Surrogate-model predictions

Mo₅Ge₃(110) deposited on TaSe₃(001) | ML-predicted r2SCAN+rVV10 | work of separation (WoS) 2.05 J/m^2
P63/mmc InGaO3(11-20) on Cmcm SnSe(010) | ML-predicted r2SCAN+rVV10 | work of separation (WoS) 0.98 J/m^2
ScRh₃(111) deposited on HgIn(011̄2) | ML-predicted r2SCAN+rVV10 | work of separation (WoS) 2.71 J/m^2
Ir₄Si₅(100) deposited on Pt₆Si₅(001) | ML-predicted r2SCAN+rVV10 | work of separation (WoS) 3.35 J/m^2
CoSi₂(111) deposited on BaPdS₂(110) | ML-predicted r2SCAN+rVV10 (remark: this method failed a lab check: work of separation) | work of separation (WoS) 0.76 J/m^2
MgO(100) deposited on NbRuSb(110) | ML-predicted r2SCAN+rVV10 | work of separation (WoS) 0.9 J/m^2
InBi(001) deposited on InSe(0001) (P6₃/mmc) | ML-predicted r2SCAN+rVV10 (remark: this method failed a lab check: work of separation) | work of separation (WoS) 0.24 J/m^2
AlB2-type YSi₂(101̄0) deposited on TbHg(100) | ML-predicted r2SCAN+rVV10 | work of separation (WoS) 2.63 J/m^2
Li₂SiO₃(100) with a Ru(0001) overlayer | ML-predicted r2SCAN+rVV10 (remark: this method failed a lab check: a work of adhesion's change between two substrates) | interfacial cleavage energy 0.71 J/m^2
tetragonal ZrO₂(001) deposited on Bi₂OS₂(001) | ML-predicted r2SCAN+rVV10 | work of separation (WoS) 0.39 J/m^2
rhombohedral BaTiO₃(112̄0) deposited on InS(100) | ML-predicted r2SCAN+rVV10 | work of separation (WoS) 0.68 J/m^2
Ir₂P(100) deposited on ScPdSb(100) | ML-predicted r2SCAN+rVV10 (remark: this method failed a lab check: work of separation) | work of separation (WoS) 3.35 J/m^2
I4/mcm CuAl2(211) on Fd-3m YRh2(100) | ML-predicted r2SCAN+rVV10 | work of separation (WoS) 3.96 J/m^2
PdCoO₂(011̄5) deposited on CsGeI₃(112̄0) | ML-predicted r2SCAN+rVV10 (remark: this method failed a lab check: work of separation) | work of separation (WoS) 0.95 J/m^2
NaTaO₃(010) with a Pd(001) overlayer | ML-predicted r2SCAN+rVV10 (remark: this method failed a lab check: a work of adhesion's change between two substrates) | interfacial cleavage energy 0.79 J/m^2
Fm-3m TiC(100) on Cmce LaOS(201) | ML-predicted r2SCAN+rVV10 (remark: this method failed a lab check: work of separation) | work of separation (WoS) 0.94 J/m^2
TiGe₂(111) deposited on NbSe₂(0001) | ML-predicted r2SCAN+rVV10 | work of separation (WoS) 0.62 J/m^2
LaOF(100) deposited on CaZrO₃(001) | ML-predicted r2SCAN+rVV10 | work of separation (WoS) 1.26 J/m^2
cubic CdSe(111)A deposited on Ge₂As₂Te₅(0001) | ML-predicted r2SCAN+rVV10 | work of separation (WoS) 0.29 J/m^2
Pt(001) on TaC(001) (rock salt structure) | ML-predicted r2SCAN+rVV10 (remark: this method has passed no lab check, and failed one on pairs that react) | interfacial cleavage energy 3.64 J/m^2
Fm-3m Ca(110) on P4132 Mo3Al2C(110) | ML-predicted r2SCAN+rVV10 | work of separation (WoS) 2.52 J/m^2
P63/mmc Ho(0001) on Pmc21 ScAlN2(100) [wurtzite (11-20)] | ML-predicted r2SCAN+rVV10 (remark: this method failed a lab check: work of separation) | work of separation (WoS) 2.53 J/m^2
Ti(0001) deposited on BaNbO₃(100) | ML-predicted r2SCAN+rVV10 | work of separation (WoS) 3.34 J/m^2
Zr₅Al₃C(101̄1) deposited on RbTbS₂(101̄4) | ML-predicted r2SCAN+rVV10 (remark: this method failed a lab check: work of separation) | work of separation (WoS) 1.48 J/m^2
TiSb₂(101) deposited on HfMo₂(111) | ML-predicted r2SCAN+rVV10 | work of separation (WoS) 3.62 J/m^2
Ag₃AsS₄(010) deposited on CuPN₂(110) | ML-predicted r2SCAN+rVV10 | work of separation (WoS) 0.86 J/m^2
LaSe(100) deposited on TaNi₃(010) | ML-predicted r2SCAN+rVV10 | work of separation (WoS) 2.93 J/m^2
SrSn(001) deposited on LaCuO₂(011̄2) | ML-predicted r2SCAN+rVV10 (remark: this method failed a lab check: work of separation) | work of separation (WoS) 1.03 J/m^2
hexagonal La(0001) deposited on Sr₂ZnN₂(001) | ML-predicted r2SCAN+rVV10 (remark: this method failed a lab check: work of separation) | work of separation (WoS) 1.47 J/m^2
Fm-3m Ir2P(111) on Pnma GeSe(100) | ML-predicted r2SCAN+rVV10 (remark: this method failed a lab check: work of separation) | work of separation (WoS) 1.57 J/m^2
Ta₂O₅(111) with an Au(111) overlayer | ML-predicted r2SCAN+rVV10 (remark: this method failed a lab check: a work of adhesion's change between two substrates) | interfacial cleavage energy 0.5 J/m^2
rhombohedral Ga₂O₃(101̄1) deposited on B₆O(101̄1) | ML-predicted r2SCAN+rVV10 | work of separation (WoS) 3.77 J/m^2